Surrogate-model predictions

| crystal | theory | W_sep [J m⁻²] |
|---|---|---|
| YbIn(111) [Pm-3m] with an iridium(100) [Fm-3m] overlayer | ML-estimated r2SCAN+rVV10 | 3.8 |
| Ta3Al2C(110) [P4_132] with a thorium(110) [Fm-3m] overlayer | ML-estimated r2SCAN+rVV10 | 3.45 |